Output of a DFT surrogate for possibly hypothetical materials (not simulated directly):

ML-r2SCAN meta-GGA run on GeO₈Pd₃ (P3₂21), Ge–Pd antisite pair, charge: 0 finished: energy to exchange two nearby atoms = 0.28 eV
ML-r2SCAN+rVV10 run on RhPS (P213), Rh and S on each other's sites, charge: 0 finished: energy to exchange two nearby atoms = 4.97 eV
ML-r2SCAN meta-GGA run on AlCaIrO₆ (P3̄1c), Ca–Al antisite pair, charge: 0 finished: energy to exchange two nearby atoms = 2.41 eV
ML-r2SCAN+rVV10 run on Sb₂SnTe₄ (R3̄m), Sn–Sb antisite pair, charge: 0 finished: energy to exchange two nearby atoms = 0.03 eV
ML-r2SCAN meta-GGA run on Cd₃O₈V₂ (Cmce), Cd–V antisite pair, charge: 0 finished: energy to exchange two nearby atoms = 4.50 eV
ML-r2SCAN meta-GGA run on Ge₂Hf₃Ir₄ (P6̄2m), Ir–Ge antisite pair, charge: 0 finished: energy to exchange two nearby atoms = 1.63 eV
ML-r2SCAN meta-GGA run on Mg₄O₉P₂ (P2₁), P–Mg antisite pair, charge: 0 finished: energy to exchange two nearby atoms = 3.95 eV
ML-r2SCAN meta-GGA run on Mg₄SiSn₃ (P2₁/m), Sn–Si antisite pair, charge: 0 finished: energy to exchange two nearby atoms = 0.02 eV
ML-r2SCAN meta-GGA run on Al₈Mo₃ (C2/m), Al–Mo antisite pair, charge: 0 finished: energy to exchange two nearby atoms = 2.68 eV
ML-r2SCAN meta-GGA run on BaLaPd₄ (Immm), Ba–La antisite pair, charge: 0 finished: energy to exchange two nearby atoms = 0.10 eV
ML-r2SCAN meta-GGA run on NPd₂Si₂ (I4/mmm), Pd–Si antisite pair, charge: 0 finished: energy to exchange two nearby atoms = 2.63 eV
ML-r2SCAN meta-GGA run on InRhZn (P6̄2m), In–Zn antisite pair, charge: 0 finished: energy to exchange two nearby atoms = 0.22 eV
ML-r2SCAN meta-GGA run on Al₃Nb (I4/mmm), Al–Nb antisite pair, charge: 0 finished: energy to exchange two nearby atoms = 3.88 eV
ML-r2SCAN+U run on InMo₄O₆ (P4/mbm), In–Mo antisite pair, charge: 0 finished: energy to exchange two nearby atoms = 3.08 eV
ML-r2SCAN meta-GGA run on Cl₄Cs₂O₂U (C2/m), Cl–U antisite pair, charge: 0 finished: energy to exchange two nearby atoms = 6.49 eV
ML-r2SCAN meta-GGA run on Al₂Au₉Pb₄V₆W (C2/m), Al–W antisite pair, charge: 0 finished: energy to exchange two nearby atoms = 0.28 eV
ML-r2SCAN meta-GGA run on LiCr11Te2S12 (I41/amd), Cr and Te on each other's sites, charge: 0 finished: energy to exchange two nearby atoms = 4.28 eV
ML-r2SCAN meta-GGA run on IrLaP₂Rh (P4/nmm), Rh–La antisite pair, charge: 0 finished: energy to exchange two nearby atoms = 5.16 eV
ML-r2SCAN meta-GGA run on LaN₂Sc (P6₃/mmc), La–Sc antisite pair, charge: 0 finished: energy to exchange two nearby atoms = 1.19 eV
ML-r2SCAN meta-GGA run on AgNi₃ (Pm3̄m), Ag–Ni antisite pair, charge: 0 finished: energy to exchange two nearby atoms = -0.12 eV
ML-r2SCAN+rVV10 run on InTe (C2/m), In–Te antisite pair, charge: 0 finished: energy to exchange two nearby atoms = 2.23 eV
ML-r2SCAN meta-GGA run on Zr5SrSn3 (P63/mcm), Sn and Sr on each other's sites, charge: 0 finished: energy to exchange two nearby atoms = 2.28 eV
ML-r2SCAN meta-GGA run on CuGaSe2 (I-42d), Ga and Cu on each other's sites, charge: 0 finished: energy to exchange two nearby atoms = 0.84 eV
ML-r2SCAN meta-GGA run on Ag₂GeHgSe₄ (Pc), Ag–Hg antisite pair, charge: 0 finished: energy to exchange two nearby atoms = 0.15 eV
ML-r2SCAN meta-GGA run on DyO₁₉Ta₇ (P6̄c2), Dy–Ta antisite pair, charge: 0 finished: energy to exchange two nearby atoms = 2.30 eV
ML-r2SCAN meta-GGA run on Pd5Au (C2/m), Pd and Au on each other's sites, charge: 0 finished: energy to exchange two nearby atoms = 0.12 eV
ML-r2SCAN meta-GGA run on CaO₆V₂ (Pbcn), Ca–V antisite pair, charge: 0 finished: energy to exchange two nearby atoms = 3.31 eV
ML-r2SCAN meta-GGA run on Cu₁₈Ge₉La₄Mg₇ (C222), Mg–Ge antisite pair, charge: 0 finished: energy to exchange two nearby atoms = 0.55 eV
ML-r2SCAN meta-GGA run on Ga₈MnRh₂₂ (P3̄1m), Ga–Rh antisite pair, charge: 0 finished: energy to exchange two nearby atoms = 0.48 eV
ML-r2SCAN meta-GGA run on Na3Sn2SbPC (Cmm2), P and Sn on each other's sites, charge: 0 finished: energy to exchange two nearby atoms = 0.86 eV
ML-r2SCAN meta-GGA run on Cu₃Pd (Pm3̄n), Pd–Cu antisite pair, charge: 0 finished: energy to exchange two nearby atoms = 0.47 eV
ML-r2SCAN meta-GGA run on NbSr₂ (P6/mmm), Sr–Nb antisite pair, charge: 0 finished: energy to exchange two nearby atoms = 1.90 eV